Estimates, from a fitted model

# ML-estimated band-gap energy [eV]; ML-estimated formation enthalpy [eV/atom]
Fd-3m Ni0.2Mg0.8Cr2O4, 2.86, -2.53
InN0.8Al0.2, 1.02, -0.23
Fm-3m CdF1.3Br0.7, 4.82, -1.95
Fe1 I4 Tl2, 2.24, -0.53
Ga0.62In0.38As0.28Sb0.72, 0.46, -0.22
PBrO, 4.01, -1.07
InP0.9887N0.0113, 1.27, -0.34
Rb2BaNb8Se4O30, 3.42, -2.31
Ge0.98Sn0.02S, 1.57, -0.36
CuBi0.8Sb0.2S2, 1.01, -0.35
Al1.92Ga0.08O3, 8.35, -3.43
P63 Bi3BSeO9, 3.01, -1.42
Ba1.164Hg0.6H2.529I, 3.10, -0.83
Cd1 In1 O3 Rb1, 2.89, -1.64
Ba1 Ga1 In1 S4, 3.49, -1.37
As1 Gd1 Mg1 S1, 1.89, -1.64